Rough figures, taken from calculations and perturbed at random.

What does approximate HSE06 give for the E_seg (relative to bulk In0.25Ga0.75N) of S in place of N at the interface of In0.25Ga0.75N on GaN(0001) (2.85×10¹⁴ per cm²)? -0.12 eV.
The highest transition-state energy among solute hops that approximate r2SCAN assigns to S migration by the vacancy mechanism in WSe2 (P63/mmc, bulk 2H, on Se's site, paired with a vacancy of Se, charge 0) is 3.0 eV.
When the Cu interstitial at the interface between Si0.5Ge0.5 and the Si(110) substrate (1.19×10¹⁴ per cm²) (remark: the alloy is an ordered stand-in) is treated with approximate r2SCAN, the segregation energy from bulk Si is -0.08 eV.
Checked the approximate PBE0 (0/-) level relative to the valence band maximum for Al on Ga's site next to Fe on Ga's site in beta-Ga2O3 (C2/m) and got about 4.04 eV.
Property: (0/2-) level relative to the valence band maximum; system: a N–Cu defect pair (N(O)–Cu(i)) in α-quartz silica (P3221) (remark: the host may rearrange around N_O–Cu_i(-2)); approximate HSE06 value: 6.78 eV.
